ML-HSE06 gives an Au-on-As substitution (Au_As) in monoclinic Sr3As14 (strontium arsenide) (No. 14) (remark: further charges may be stable) a charge-state transition level (0/+) referenced to the VBM of 0.25 eV. ML-r2SCAN predicts that LiSrBS3 (Pnma) has a me* of 1.09 m0. ML-r2SCAN+rVV10 gives orthorhombic LiNpSbTe4 (No. 74) an effective mass of a hole (m*h) of 0.78 m0. ML-r2SCAN predicts that a crystalline Ni3SrC4 electrode on amorphous SiO2 (remark: a learned potential made the glass; this method failed a lab check) has a gate electrode EWF of 3.44 eV. ML-HSE06 with spin–orbit coupling gives the ZnS0.3125Se0.5Te0.1875–InxAl1−xAs (x = 0.0625) heterointerface, (001) orientation, at the in-plane lattice constant of Al0.4375Ga0.5625As0.25Sb0.75 (remark: this method failed a lab check) a conduction-band edge of In0.0625Al0.9375As above that of ZnS0.3125Se0.5Te0.1875 of 0.21 eV. ML-r2SCAN with HSE06 band edges gives YB2 on ZnO(10-10) (remark: this method failed a lab check) an n-type SBH of -0.19 eV. ML-r2SCAN predicts that a VPt electrode on amorphous HfO2 (remark: a learned potential made the glass; this method failed a lab check) has a gate electrode EWF of 4.19 eV. ML-r2SCAN gives cubic Zr6Al3Fe2P12Se3 (No. 227) a modulus of rigidity (G) of 66 GPa. ML-HSE06 predicts that orthorhombic monocalcium aluminate (CaAl2O4) (No. 64) has an estimated energy gap of 6.06 eV. ML-r2SCAN+rVV10 with HSE06 band edges gives the TiN(100)/phosphorene monolayer contact (remark: this method failed a lab check) an n-type SBH of 0.11 eV. ML-HSE06 predicts that tetragonal MgHfTeO6 (No. 102) has an estimated energy gap of 4.45 eV. ML-r2SCAN+rVV10 predicts that the CoGe(001) [C2/m]/HfSe2(0001) [P-3m1] interface (remark: this method failed a lab check) has a work of separation (WoS) of 1.17 J/m². ML-r2SCAN+rVV10 gives P2/c Lu2WO6(100) on Pnma Sr2Si(001) (remark: this method failed a lab check) a work of separation (WoS) of 1.63 J/m². ML-r2SCAN gives trigonal intermetallic Ba6FeAg (No. 163) a modulus of rigidity (G) of 6.3 GPa. an ML model of a learned potential gives melt-quenched amorphous Se-Te-Ge-Sb (27 at.% Te, 20 at.% Ge and 18 at.% Sb, balance Se) a density ρ of 5.03 g/cm3. an ML model of a learned potential gives melt-quenched amorphous LaAlSiON (15.9 at.% La, 12 at.% Al, 10.9 at.% Si, 56.3 at.% O and 4.9 at.% N) a density ρ of 4.44 g/cm3. ML-r2SCAN+rVV10 predicts that tetragonal intermetallic Rb4PtAl (No. 123) has a formation energy from the elements of -0.12 eV per atom. ML-r2SCAN gives tetragonal intermetallic YCo6Ca (No. 131) a Drude plasma frequency of 3.41 eV. ML-HSE06 predicts that CaIn2Bi (P4/mmm) has an estimated energy gap of 0.00 eV. ML-r2SCAN with HSE06 band edges predicts that a Si-on-As substitution (Si_As) in monoclinic rhodium diarsenide (RhAs2) (No. 14) (in the growth limit that most favours this defect) (remark: further charges may be stable) has a formation energy for EF in the middle of the band gap of 0.52 eV. ML-PBEsol predicts that the orthorhombic Ti2O2N(150) surface (No. 71) has an E_vac − EF of 3.70 eV. ML-r2SCAN+rVV10 predicts that Ni(111) bonded to Sc-terminated ScB2(0001) (aluminium diboride structure) (remark: this method failed a lab check) has an interfacial cleavage energy of 4.42 J/m². ML-r2SCAN+rVV10 with HSE06 band edges predicts that the PbTe(100) [Fm-3m]/SiO2(101) [I-42d] heterojunction has a valence-band edge of PbTe above that of SiO2 of 4.08 eV. ML-r2SCAN+rVV10 with HSE06 band edges predicts that the VTe2/ZrNCl monolayer contact (remark: this method failed a lab check) has an n-type SBH of 0.28 eV. ML-r2SCAN+rVV10 with HSE06 band edges gives the Bi(01-12)/SnSe2 monolayer contact (remark: this method failed a lab check) an n-type SBH of 0.12 eV. ML-r2SCAN gives cubic intermetallic YHfAl4 (No. 216) a Drude plasma frequency of 3.03 eV. ML-r2SCAN predicts that the (112) surface of tetragonal ScGa2Ge (scandium gallium germanide) (No. 139) has a r²SCAN ΔE_ads(O) of -1.02 eV. ML-HSE06 predicts that the (100) surface of monoclinic strontium sulfate (SrSO4) (No. 14) (from the bulk band edges) has a valence band maximum below the vacuum level of 8.00 eV. ML-r2SCAN+rVV10 predicts that the tetragonal LaY22Fe6Se7S(110) surface (No. 123) has an E_vac − EF of 3.13 eV. ML-r2SCAN+rVV10 predicts that monoclinic GdNbTe3O10 (No. 15) has a formation energy from the elements of -2.07 eV per atom. ML-r2SCAN gives B5C2 (C2) an electronic contribution to the dielectric constant of 7.32. ML-r2SCAN+rVV10 predicts that melt-quenched amorphous H-Mo (39 at.% Mo, balance H, 2.050 g/cc) (remark: a learned potential made the glass) has an energy of formation ΔEf of 0.11 eV per atom.